Output of a DFT surrogate for possibly hypothetical materials:

Calculations on the (021) surface of Au5P2 (space group Ibam) with ML-DFT-r2SCAN yield a specific surface energy of 0.5 J m⁻².
With ML-r2SCAN+rVV10, we obtain for a (100)-oriented surface of LiAgB2S4 (space group I-4, tetragonal) a specific surface energy of 0.7 J m⁻².
With ML-r2SCAN+rVV10, we obtain for a (116)-oriented surface of GaAsO3 (space group I-4m2, tetragonal) a specific surface energy of 0.6 J m⁻².
With ML-DFT-r2SCAN, we obtain for a (113)-oriented surface of AcLa2Zr2SiN3O6 (space group Pm, monoclinic) a specific surface energy of 1.3 J m⁻².